ML-r2SCAN+rVV10 gives monolayer Bi2Te3 on Td-WTe2 a work per unit area to rigidly separate the interface of 0.25 J/m^2. ML-r2SCAN+rVV10 gives monolayer WSSe (Se side down) on TiC(100) a work per unit area to rigidly separate the interface of 0.42 J/m^2. ML-r2SCAN+rVV10 predicts that the gold(110)/1L palladium disulfide contact has a work per unit area to rigidly separate the interface of 0.85 J/m^2. ML-r2SCAN+rVV10 predicts that monolayer PtS2 on Ag(110) has a work per unit area to rigidly separate the interface of 0.93 J/m^2. ML-r2SCAN+rVV10 gives the niobium(110)/1L platinum disulfide contact a work per unit area to rigidly separate the interface of 5.05 J/m^2. ML-r2SCAN+rVV10 predicts that the vanadium nitride (100)/1L gallium(II) sulfide contact has a work per unit area to rigidly separate the interface of 0.49 J/m^2. ML-r2SCAN+rVV10 predicts that monolayer GaSe on NbC(100) has a work per unit area to rigidly separate the interface of 0.57 J/m^2. ML-r2SCAN+rVV10 predicts that the rhodium ditelluride/1L WSSe (Se side down) contact has a work per unit area to rigidly separate the interface of 0.31 J/m^2. ML-r2SCAN+rVV10 predicts that the lead(100)/1L lead iodide contact has a work per unit area to rigidly separate the interface of 0.22 J/m^2. ML-r2SCAN+rVV10 predicts that the PtTe/1L lead iodide contact has a work per unit area to rigidly separate the interface of 0.22 J/m^2. ML-r2SCAN+rVV10 gives the palladium(100)/1L platinum ditelluride contact a work per unit area to rigidly separate the interface of 2.06 J/m^2. ML-r2SCAN+rVV10 gives the Td-WTe2/1L palladium diselenide contact a work per unit area to rigidly separate the interface of 0.28 J/m^2. ML-r2SCAN+rVV10 gives monolayer WSSe (Se side down) on Ag(110) a work per unit area to rigidly separate the interface of 0.67 J/m^2. ML-r2SCAN+rVV10 gives the indium(001)/1L zirconium nitride chloride contact a work per unit area to rigidly separate the interface of 0.29 J/m^2. ML-r2SCAN+rVV10 predicts that the hafnium nitride (100)/1L molybdenum ditelluride contact has a work per unit area to rigidly separate the interface of 1.43 J/m^2. ML-r2SCAN+rVV10 gives the niobium diselenide/1L MoSSe (Se side down) contact a work per unit area to rigidly separate the interface of 0.32 J/m^2.